crystal, symmetry, system, functional, remark, ε(+/0) − Ev [eV]
sodium monosilicide, #15, P_{Si}, ML-r2SCAN with HSE06 band edges, further charges may be stable, 1.16
PtCuAsS2, #36, Sb_{S}, ML-HSE, further charges may be stable, 0.04
ordered AlSb0.125As0.875, #216, Cr_{Al}, ML-r2SCAN with HSE06 band edges, further charges may be stable, 0.40
InCr2Y2RbO11, #22, Pd_{In}, ML-r2SCAN with HSE06 band edges, further charges may be stable, 1.68
radium tin oxide Ra2SnO4, #139, V_{O}, ML-r2SCAN with HSE06 band edges, further charges may be stable, 2.66
C6H11AlCl2O, P-1, interstitial O, ML-r2SCAN with HSE06 band edges, further charges may be stable, 0.67
Al2MgSiC3, #62, V_{C}, ML-DD-RSH-CAM, further charges may be stable, 1.86
barium lanthanum zinc sulfide BaLa2ZnS5, #140, Sb_{Ba}, ML-DD-RSH-CAM, further charges may be stable, 1.67
RbLiCl2O8, Pnma, interstitial Cl, ML-r2SCAN with HSE06 band edges, further charges may be stable, 3.18
Zn2VP3, Cmc21, P vacancy, ML-DD-RSH-CAM, further charges may be stable, 0.48
calcium magnesium zinc phosphide CaMgZnP2, #10, V_{P}, ML-HSE, further charges may be stable, 1.40
CuAlSe2, I-42d, Dy on Cu's site, ML-r2SCAN with HSE06 band edges, further charges may be stable; 4f levels left out, 1.67
Mg2GeO4, Pnma, interstitial Ge, ML-DD-RSH-CAM, further charges may be stable, 5.90
titanite (calcium titanosilicate), #15, S_{Si}, ML-HSE, further charges may be stable, 3.89
ordered Sr0.5Ca1.5Ge, #26, Ho_{Ca}, ML-HSE, further charges may be stable; 4f levels left out, 0.81
tristrontium aluminate, #166, Zn_{Sr}, ML-DD-RSH-CAM, further charges may be stable, 1.75
dirubidium carbonate, #15, F_{O}, ML-r2SCAN with HSE06 band edges, further charges may be stable, 2.97
magnesium orthovanadate, #166, Tm_{Mg}, ML-HSE, further charges may be stable; 4f levels left out, 4.02
Zn2SeS, R3m, interstitial Zn, ML-HSE, further charges may be stable, 2.07
Fe2AlO2N, "Cmc2_1, No. 36", Fe-site Tm, ML-HSE, further charges may be stable; 4f levels left out, 1.80
ordered BeTe0.75S0.25, #25, S_{Be}, ML-DD-RSH-CAM, further charges may be stable, 0.38
platinous sulfide, #131, H_{i}, ML-HSE, further charges may be stable, 1.62
zirconium molybdenum sulfide ZrMo6S8, #1, V_{Zr}, ML-HSE, further charges may be stable, 0.18
C13H19NO2, #9, Gd_{H}, ML-HSE, further charges may be stable; 4f levels left out, 2.91
ordered In0.75Al0.25Sb, #215, In_{i}, ML-r2SCAN+rVV10 with HSE06 band edges, further charges may be stable, 0.85
CsGe2Se3, Pnma, Se vacancy, ML-HSE, further charges may be stable, 0.72
Mg5SeS4, I4/mmm, Tm on Mg's site, ML-HSE, further charges may be stable; 4f levels left out, 3.48
Ag4Cu3InSb6Se14, #121, In_{i}, ML-HSE, further charges may be stable, 0.95
molybdic anhydride, #33, Li_{i}, ML-DD-RSH-CAM, further charges may be stable, 3.79
schafarzikite-type MgSb2O4, -, Zn_{Mg}, ML-r2SCAN with HSE06 band edges, further charges may be stable, 0.27
dialuminum trisulfide, #44, N_{S}, ML-HSE, further charges may be stable, 0.24
L-Mg2NF, -, Al_{Mg}, ML-r2SCAN with HSE06 band edges, further charges may be stable, 3.55